Estimates, from a fitted model

For each compound: ML-estimated ε_0; ML-estimated Debye temperature θ_D [K]; ML-estimated bulk modulus B [GPa]
Ca2ZnMoPdO8 | 14 383 110
Sb1.8I0.2MoO6 | 29 294 46
TeMo2PbO9 | 27 269 51
Ca0.84Sr0.16MnO3 | 37 622 180
La3SnTeNO4 | 24 301 90
Ca4PrBi3O10 | 23 315 68
chlorine monoxide | 3.4 151 6.7
Sm3Bi2Fe3O12 | 28 375 130
Ba2Mg0.94Ca0.06WO6 | 19 430 140
Ba0.5Ca0.5TiO3 | 594 497 140
YbErO3 | 19 399 160
Cu3Au7IO13 | 10 217 90
FeBr1.5Cl1.5 | 7.2 164 16
BeAlGeO4(OH) | 7.1 712 140
Sr2SmPO6 | 16 455 130
Gd2MnSrO6 | 20 410 150